Surrogate-model predictions

zircon-type hafnium(IV) silicate, Al–Fe complex (Al_Hf–Fe_Hf); estimated HSE; complex binding energy (> 0 is attractive) for (Al_Hf–Fe_Hf)⁺¹ from Al_Hf⁰ + Fe_Hf⁺¹ 0.39 eV
4H-carborundum, F–C complex (F_Si–Cᵢ); estimated HSE; complex binding energy (> 0 is attractive) for (F_Si–Cᵢ)⁰ from F_Si⁰ + Cᵢ⁰ 4.8 eV
tetragonal tin(II) oxide, P–Zr complex (P_Sn–Zr_Sn); ML-HSE; complex binding energy (> 0 is attractive) for (P_Sn–Zr_Sn)⁻¹ from P_Sn⁻¹ + Zr_Sn⁰ 0.26 eV
corundum (aluminum(III) oxide), P–Y complex (P_Al–Y_Al); ML-HSE; complex binding energy (> 0 is attractive) for (P_Al–Y_Al)⁻² from P_Al⁻² + Y_Al⁰ 0.64 eV